Estimated by a model fitted to DFT

Compound, Theory, Remark, Ideal work of separation (W_sep) [J m-2]
Pbam Ru5Si3(010) on P-3m1 Ge2As2Te5(0001), ML-estimated r²SCAN+rVV10, this method failed a lab check: work of separation, 1.46